Estimated by a model fitted to DFT

* monoclinic HfO2 (P21/c), P on Hf's site next to Y on Hf's site: ML-predicted hybrid DFT (HSE06) binding energy (positive if they attract) (Fermi level at the host's own trapped hole's level) 0.7 eV